Surrogate-model predictions

| compound | symmetry | case | method | remark | result |
|---|---|---|---|---|---|
| zinc blende boron nitride | #216 | interstitial Co diffusion, singly positive | surrogate HSE06 | - | migration barrier 1.74 eV |
| cubic calcium fluoride | - | B-C pair (B_Ca–C_i) | estimated HSE06 | - | binding energy (positive if they attract) (between neutral defects) 4.47 eV |
| silicon | - | Ag-In pair (Ag_Si–In_Si) | ML-predicted HSE06 | shallow levels aren't counted | transition level below conduction band (+1/0) 0.97 eV |
| bulk 2H-tungsten disulfide | #194 | interstitial Pd diffusion, net charge 0 | ML-predicted HSE06 | - | migration barrier 1.13 eV |
| 2H-molybdenum disulfide | #194 | vacancy-O pair (V_Mo–O_i) | ML-HSE06 | - | binding energy (positive if they attract) (v_Mo(0) + O_i(0) → v_Mo–O_i(0)) 1.03 eV |
| germanium | - | W-K pair (W_Ge–K_i) | ML-HSE06 | - | binding energy (positive if they attract) (Fermi level at mid-gap) 0.09 eV |
| zinc blende SiGe | - | Na-vacancy pair (Na_Ge–V_Si), ordered alloy | ML-predicted HSE06 | shallow levels aren't counted | transition level above valence band (-1/-2) 0.8 eV |
| tetragonal tin monoxide | - | Hf-N pair (Hf_Sn–N_O) | ML-predicted HSE06 | - | binding energy (positive if they attract) (Hf_Sn(0) + N_O(-1) + h⁺ → Hf_Sn–N_O(0)) 0.22 eV |
| β-gallium oxide | #12 | Cl-C pair (Cl_O–C_i) | surrogate HSE06 | shallow levels aren't counted | transition level above valence band (+2/+1) 2.71 eV |
| α-quartz silica | #154 | Al-vacancy pair (Al_Si–V_Si) | ML-predicted HSE06 | - | binding energy (positive if they attract) (Al_Si(-1) + v_Si(-3) → Al_Si–v_Si(-4)) -1.33 eV |
| carbon | #227 | vacancy-Li pair (V_C–Li_i) | surrogate HSE06 | - | binding energy (positive if they attract) (v_C(-2) + Li_i(0) → v_C–Li_i(-2)) 6.71 eV |
| zinc selenide | - | interstitial Cr diffusion, singly positive | ML-predicted HSE06 | - | migration barrier 0.57 eV |
| rhombohedral lanthanum aluminate | #167 | B-Si pair (B_Al–Si_O) | ML-estimated HSE06 | shallow levels aren't counted | transition level above valence band (0/-1) 3.44 eV |
| YOF | R-3m | B migration by the vacancy mechanism, rhombohedral, on Y's site, paired with a vacancy of Y, charge -3 | surrogate r2SCAN | - | migration barrier 2.51 eV |
| monoclinic hafnium oxide | - | Mn-Na pair (Mn_Hf–Na_Hf) | estimated HSE06 | shallow levels aren't counted | transition level above valence band (-3/-4) 2.64 eV |
| cubic Y2O3 | Ia-3 | P on O's site next to interstitial O | ML-predicted HSE06 | shallow levels aren't counted | transition level above valence band (+1/-1) 3.33 eV |
| indium phosphide | - | Al-Ge pair (Al_In–Ge_In) | ML-estimated HSE06 | - | binding energy (positive if they attract) (Fermi level at the valence band's top) -0.06 eV |
| alpha-alumina | - | Mg-Mn pair (Mg_Al–Mn_Al) | ML-predicted HSE06 | shallow levels aren't counted | transition level above valence band (-2/-3) 8.08 eV |
| gallium antimonide | - | Se-Ti pair (Se_Sb–Ti_Ga) | ML-HSE06 | - | binding energy (positive if they attract) (Fermi level at mid-gap) -0.22 eV |
| wurtzite AlN | P63mc | La on Al's site next to La on Al's site | ML-estimated HSE06 | - | binding energy (positive if they attract) (Fermi level at the valence band's top) -0.3 eV |
| CuAu-I ordered InGaAs2 | #115 | P-Ni pair (P_As–Ni_i), ordered alloy | surrogate HSE06 | - | binding energy (positive if they attract) (P_As(0) + Ni_i(+1) → P_As–Ni_i(+1)) 0.08 eV |
| gallium arsenide | - | interstitial Ge diffusion, net charge +4 | ML-r2SCAN | - | migration barrier 1.63 eV |
| gallium nitride | - | F-Ga pair (F_i–Ga_i) | ML-predicted HSE06 | - | binding energy (positive if they attract) (Fermi level at the conduction band's bottom) 1.11 eV |
| fluorite-type nickel disilicide | #225 | interstitial H diffusion | ML-estimated r2SCAN | - | migration barrier 0.59 eV |